Machine-learning estimates, not calculations

Crystal & Method & Interface separation energy [J m⁻²] \\
\hline
hexagonal Nd (0001)/cubic YB6 (111) junction & ML-predicted r2SCAN+rVV10 & 2.28 \\